Machine-learning estimates, not calculations

cuprite Cu2O, Hf interstitial in charge state +2 / surrogate r2SCAN / kinetic barrier to long-range diffusion: 0.93 eV
ZnTe in F-43m, vacancy-mediated O_Te (V_Te partner) with charge +2, zinc-blende / surrogate HSE06 / long-range migration barrier: 1.54 eV
SiC in P63mc, Lu on Si moving with a neighbouring V_Si carrying total charge -2, 4H / surrogate HSE06 / energy barrier for diffusion (excluding formation): 3.81 eV
NiSi2, Al_Si with a neighbouring V_Si, fluorite-type / ML-estimated r2SCAN / hopping barrier for long-range diffusion: 1.77 eV
rhombohedral LaAlO3, mobile interstitial Ta carrying total charge +2 / ML-estimated r2SCAN / hopping barrier for long-range diffusion: 2.48 eV
tetragonal tin monoxide in No. 129, interstitial vanadium diffusion, net charge 0 / ML-estimated HSE06 / migration barrier: 0.91 eV
silicon, Pd atom at an interstitial site [+2] / estimated HSE06 / migration barrier: 0.65 eV
Si3N4 in P63/m, interstitial Mg atoms carrying total charge 0, β-phase / estimated r2SCAN / rate-limiting migration barrier: 0.35 eV
LiTaO3, +2 state of interstitially diffusing Si, rhombohedral / ML-r2SCAN / hopping barrier for long-range diffusion: 1.72 eV
ZnS in F-43m, interstitially diffusing Y in charge state +3, zinc-blende / surrogate r2SCAN / diffusion barrier: 1.41 eV
monoclinic ZrO2, Mo(Zr) diffusing via V(Zr) [-2] / ML-predicted HSE06 / migration barrier: 3.13 eV
Ge in Fd-3m, C hopping via vacancies, diamond-cubic, on Ge's site, paired with a vacancy of Ge, charge -1 / estimated r2SCAN / hopping barrier for long-range diffusion: 2.26 eV